Neural-network predictions for known or invented materials

1. Yb2Zr2O7 (space group Fd-3m): ML-r2SCAN and HSE06 electronic permittivity 4.07
2. NaNb13O33 (space group C2/m), (001) face: ML-r2SCAN meta-GGA surface energy 0.65 J/m²
3. NaNi3 (space group Imm2): ML-r2SCAN meta-GGA shear modulus 45.8 GPa
4. WSi2(110)/ML HfSe2 contact: ML-r2SCAN+rVV10 unrelaxed work of separation 0.77 J/m²
5. CsY2AgSe4 (space group Cmcm): ML-HSE06+D3 energy of formation -1.72 eV per atom
6. Fm-3m NdTe(100) on C2/m Al2O3(100): ML-r2SCAN+rVV10 with HSE06 band edges (remark: this method failed a lab check; 4f levels left out) electron barrier 1.50 eV
7. HfRu on InP(110): ML-r2SCAN meta-GGA interface energy 0.71 J/m²
8. S5H6O3 (space group P21/c): ML-r2SCAN+rVV10 energy of formation -0.55 eV per atom